Estimates, from a fitted model

Columns: ML-estimated lattice constant a [Å]; ML-estimated Debye temperature [K]; ML-estimated bulk modulus [GPa]; ML-estimated atomic volume [Å³]
Au2Si3 (P63/mmc) | 3.874 280 120 17.32
Gd6Sb2Os (P-62m) | 8.31 191 59 27.6
V2GeC0.91N0.09 (P63/mmc) | 3.049 522 200 11.81
La6ReO12 (R-3) | 10.58 369 130 15.69
Pb0.8Sn0.4Se0.6Te0.2 (Fm-3m) | 5.729 160 42 29.8
RuAlNd4 (F-43m) | 13.53 191 58 27.2
Rb3Ta3B2O12 (P-62m) | 9.71 404 140 13.56
Al0.94Ge0.06Ni (Pm-3m) | 2.981 483 160 12.04
Al0.79Sc0.21N (P63mc) | 3.683 806 180 10.97
CoPb3Sb2O9 (P63/mmc) | 5.481 301 100 13.48
FeBi (P63/mmc) | 4.525 203 59 20.5
HNO3 (R-3c) | 5.999 282 14 10.73
LiFeSbF6 (P321) | 6.78 309 41 13.21
Sb0.1Bi0.9H0.92I2 (P63/mmc) | 6.78 117 17 31.7
GaNaF4 (Fm-3m) | 5.902 377 52 12.56
PtIrF6 (R-3) | 5.204 195 29 13.48
Nb2AsB0.27C0.73 (P63/mmc) | 3.378 492 210 14.11
BiRhK (P4/nmm) | 4.554 147 25 29.7
YPd (Pm-3m) | 3.524 250 90 21.4
EuCu1.82Sb1.8Bi0.2 (P4/nmm) | 4.619 205 59 22.3
Sc0.95Ir2In1.05 (Fm-3m) | 6.46 310 200 16.33
Bi2Eu3O4F4 (I4/mmm) | 4.130 270 80 15.96
Al2In2La (P-3m1) | 4.468 249 64 23.9
Cs2KLaCl6 (Fm-3m) | 11.45 160 17 37.0
Eu3Se (Pm-3m) | 5.135 164 27 35.0
HfSiN (P4/nmm) | 3.335 512 200 13.13
CaRbSiO3F (P-62m) | 6.62 438 71 15.26
Sm0.7Nd0.3 (R-3m) | 4.081 163 36 33.5
Gd6FeSb2 (P-62m) | 8.17 199 52 27.7
BaFe2AsBi (P-3m1) | 4.171 222 60 22.9
Rb3SiO3F (R-3c) | 9.73 257 38 18.82
Co0.89Fe0.11 (Im-3m) | 5.214 439 180 11.35